AgMg(110) on SrO-ended SrTiO3(001) (cubic perovskite structure) by ML-r2SCAN+rVV10 with HSE06 band edges → barrier height Φ_Bn 0.40 eV
FeMn3O7 (P-1) by ML-r²SCAN → compression modulus 178 GPa
Ba2IrO4 (Pnma) by ML-r²SCAN → estimated E_g 0.75 eV
KAgF4 (potassium tetrafluoroargentate) (C2/c) by ML-r2SCAN+rVV10 → conduction-band effective mass 6.6 m_e
AlN(000-1)–ErPt3 interface by ML-r2SCAN with HSE06 band edges (remark: this method failed a lab check; 4f levels left out) → barrier height Φ_Bn 3.08 eV
Y2TiCuPdO11 (P212121) by ML-r2SCAN and HSE06 → ε(0) 19.2
bilayer Ni3Cl8 by ML-r2SCAN+rVV10 (remark: this method failed a lab check) → energy per unit area required to separate the layers 0.237 J/m²
Si6AlO (R-3), (0001) surface plane by ML-r²SCAN → vacuum work function 4.75 eV
MnGa(001) on top of AlTi4N3(0001) by ML-r2SCAN+rVV10 (remark: this method failed a lab check) → work per unit area to separate the interface into two free surfaces 4.55 J/m²
AgCuMgSiSe4 (I-4), Se vacancy by ML-DD-RSH-CAM (remark: further charges may be stable) → E(-1/0) - E_VBM 2.22 eV
Pb/Ba/Ti-doped GeO2 glass (5 cation % Pb, 5 cation % Ba and 4 cation % Ti) by ML-r2SCAN+rVV10 (remark: a learned potential made the glass) → dens. 4.15 g/cc
HfNi2Te2Se (P21/m) by ML-HSE → estimated E_g 0.00 eV
Ti-Si-Hf-Al-O glass (cation ratio Ti:Si:Hf:Al = 58:16:15:11) by ML-r²SCAN (remark: a learned potential made the glass) → static relative permittivity 18.0
FeTi6VO16 (C2/m) by ML-r2SCAN+U → shear modulus of elasticity 99 GPa
C9H8N3O5SV (P21/m) by ML-r²SCAN → conduction-band effective mass 6.5 m_e
interface between ScYO3 and GaN by ML-r2SCAN with hybrid band edges (remark: a learned potential made the glass; this method failed a lab check) → electron barrier height 1.55 eV
ordered FeSb0.75P0.25 (Pmm2) by ML-r²SCAN → formation enthalpy 0.05 eV per atom
LaPt4Cu (P-6m2) by ML-r²SCAN → plasma frequency ω_p 4.08 eV
CaPtSb2 (Cmcm) by ML-r2SCAN+rVV10 → estimated E_g 0.00 eV
Li3Ba2P (R-3m) by ML-r²SCAN → compression modulus 15.2 GPa
LaCuSn (P63/mmc) by ML-GGA-PBEsol → bulk resistivity at room temperature 44.9 uOhm cm
LaAuO3 (Cmcm), La diffusion via vacancies, path: the easiest by ML-r2SCAN on a learned potential's paths → migration barrier E_m 2.38 eV
interface of Ga0.875In0.125As with AlAs (substrate: In0.125Al0.875As(001)) by ML-HSE06 with spin–orbit coupling (remark: this method failed a lab check) → conduction band discontinuity ΔE_c (positive if higher in AlAs) 0.33 eV
YCo5 on Si(001) by ML-r2SCAN with HSE06 band edges (remark: this method failed a lab check) → barrier height Φ_Bn 0.39 eV
interface of β-Ga1.25Al0.75O3 with β-Al1.25In0.25Ga0.5O3 (substrate: β-AlGaO3(001)) by an ML model of a dielectric-dependent hybrid with spin–orbit coupling (remark: this method failed a lab check) → conduction band discontinuity ΔE_c (positive if higher in β-Al1.25In0.25Ga0.5O3) -0.05 eV
CuAu5Ga4 (C2/m) by ML-r²SCAN → formation enthalpy -0.10 eV per atom
BiAg8Mg4Ge4S15 (Cm), (30-1) surface by ML-r²SCAN → surface energy σ 0.40 J/m²
Cs2AgAlAs2 (P42/m) by ML-HSE06 with spin-orbit coupling → estimated E_g 1.54 eV
ZrMo2 (P63/mmc), (10-12) surface plane by ML-r²SCAN → vacuum work function 3.77 eV
Ca(111)/C54-type TiSi2(010) by ML-r2SCAN+rVV10 (remark: this method failed a lab check) → reversible work per unit area to separate the interface into two free surfaces 2.03 J/m²
monolayer GeSe on CuZn(110) by ML-r2SCAN+rVV10 with HSE06 band edges (remark: this method failed a lab check) → barrier height Φ_Bn 0.97 eV
Na4CrBr7 (F-43m) by ML-r2SCAN+U → hole effective mass m_p* 5.2 m_e